Estimated by a model fitted to DFT

formula  theory  remark  separation work [J m⁻²]
Pm-3m ScAl3(100) on Pmmm KAuO2(010)  ML-predicted r²SCAN+rVV10  this method failed a lab check: work of separation  0.3
Pnma Ca2GeO4(010) on R-3c NaNO3(10-11)  ML-predicted r²SCAN+rVV10  -  1
Nb3Ge(110) deposited on ThGe(100)  ML-predicted r²SCAN+rVV10  -  2.8
LuS(100) deposited on Ta3AlC2(0001)  ML-predicted r²SCAN+rVV10  -  2.4
Pm-3m SrTl(111) on P-62m Pt2Ge(11-21)  ML-predicted r²SCAN+rVV10  -  2.1
Cu(100) deposited on LiH(100)  ML-predicted r²SCAN+rVV10  this method failed a lab check: work of separation  0.9
Cu2GeTe3(010) deposited on VFeSb(100)  ML-predicted r²SCAN+rVV10  this method failed a lab check: work of separation  1.3
Pm-3m ZrRu(110) on P213 CoSi(100)  ML-predicted r²SCAN+rVV10  -  4.1
FeCo(110) deposited on W2B(211)  ML-predicted r²SCAN+rVV10  -  5.4
MnPt(101) deposited on ScNi2(111)  ML-predicted r²SCAN+rVV10  -  3.9
CoSi2(111) deposited on Tc(10-11)  ML-predicted r²SCAN+rVV10  -  4.4
Pnma LaGaO3(001) on Pnma LaScO3(100)  ML-predicted r²SCAN+rVV10  -  2.9
PdSb2(100) deposited on Sr2Nb5O9(001)  ML-predicted r²SCAN+rVV10  -  1.1
C2/m Sr2Ru3O10(100) on P21212 Pd7Se4(110)  ML-predicted r²SCAN+rVV10  -  1.4
TiTe2(0001) deposited on KrF2(101)  ML-predicted r²SCAN+rVV10  this method failed a lab check: work of separation  0.4
PdSe2(001) deposited on WSe2(0001)  ML-predicted r²SCAN+rVV10  -  0.3
TbZn(100) deposited on LaBi(100)  ML-predicted r²SCAN+rVV10  -  1.6
Ag2F(01-11) deposited on In2Ge2O7(010)  ML-predicted r²SCAN+rVV10  this method failed a lab check: work of separation  1.3
Pnma PdGe(111) on P63/mmc NiAs(10-10)  ML-predicted r²SCAN+rVV10  -  1.7
Lu2Ti2O7(110) deposited on TiNiSn(110)  ML-predicted r²SCAN+rVV10  -  1.4
Na(100) deposited on V3S(110)  ML-predicted r²SCAN+rVV10  -  1
Sr2B2O5(001) deposited on NdRhO3(100)  ML-predicted r²SCAN+rVV10  -  1.5
Ca(110) deposited on MgO2H2(0001)  ML-predicted r²SCAN+rVV10  this method failed a lab check: work of separation  0.7
NbSi2(10-10) deposited on Pb3O4(100)  ML-predicted r²SCAN+rVV10  this method failed a lab check: work of separation  2.9